Predictions of a model fitted to DFT:

Calculations on the hexagonal LaSeF (10-14)/CaHF (101) [P4/nmm] interface, fit 4 with ML-r2SCAN+rVV10 (remark: this method failed a lab check) yield an ideal work of separation of 0.95 J/m².
With ML-HSE06+SOC, we obtain for the InxGa1−xAs (x = 0.4375)–InxAl1−xP (x = 0.5625) heterointerface, (001) orientation, at the in-plane lattice constant of GaSb (remark: this method failed a lab check) a band offset VBM(In0.4375Ga0.5625As) − VBM(In0.5625Al0.4375P) of 0.48 eV.